Read every value below as a machine-learned estimate of what the stated method would give, not as a calculation or measurement. Some random noise has been added.

Our ML-predicted DFT-r2SCAN estimate of the segregation energy (negative when the best interface site is more stable than a site inside the semiconductor) for Hf at an interstitial site at the buried interface of Ni2Si (Co2Si type)-covered Ge(111) (remark: an idealized interface) is -3.07 eV.
The interfacial segregation energy (energy at the preferred interface site, taking the semiconductor interior as zero) obtained with ML-predicted DFT-r2SCAN for the W/Si(110) heterointerface hosting the Co interstitial (remark: an idealized interface) is -2.1 eV.
With ML-predicted DFT-r2SCAN, the segregation energy (energy change on moving the dopant from inside the semiconductor to its most stable interface site) for the CoSi2/Ge(001) interface with an interstitial W atom (remark: an idealized interface) is about -4.4 eV.
The ML-predicted DFT-r2SCAN result for the dopant segregation energy (positive if the dopant prefers the semiconductor interior to every interface site) of the a-Sc0.6La0.4O1.5/Si(001) heterointerface hosting an interstitial Cl atom (remark: an idealized interface; a learned potential made the glass) is -4.1 eV.
According to ML-predicted DFT-r2SCAN, the solute segregation energy (energy with the dopant at its preferred interface site less that with it in the semiconductor) for In occupying one Si site at the interface between MnSi and SiGe(001) (remark: an idealized interface) equals -1.0 eV.
For Hf3Si2 on Si(111) with an interstitial Na atom at the interface (remark: an idealized interface), ML-predicted DFT-r2SCAN gives the interface segregation energy as -0.4 eV.
Density functional theory with ML-predicted DFT-r2SCAN puts the segregation energy (energy change on moving the dopant from inside the semiconductor to its most stable interface site) for the Ta_i defect located at the Si(110)/Pt2Si boundary (remark: an idealized interface) at -1.8 eV.
ML-predicted DFT-r2SCAN | Li at an interstitial site at the junction of IrO2 (rutile type) and Si(110) (remark: an idealized interface) | interfacial segregation energy | about -0.91 eV
For the Ru interstitial sitting between the Mo3Si film and the Si(111) surface (remark: an idealized interface), the ML-predicted DFT-r2SCAN dopant segregation energy (best interface site relative to the semiconductor interior, negative if the interface is preferred) is -1.4 eV.
The ML-predicted DFT-r2SCAN data give the solute segregation energy (energy with the dopant at its preferred interface site less that with it in the semiconductor) for the NiGe/Si(001) heterointerface hosting substitutional P (remark: an idealized interface) as -0.9 eV.
The ML-predicted DFT-r2SCAN data give the segregation energy for Tl (hcp) on Ge(001) with substitutional Sb at the interface (remark: an idealized interface) as -1.5 eV.
For an interstitial Ni atom at an interface site in the C49-TiSi2 (C49)/SiGe(001) stack (remark: an idealized interface), we find the ML-predicted DFT-r2SCAN segregation energy (best interface site versus semiconductor bulk, negative values favour pile-up) to be -1.80 eV.
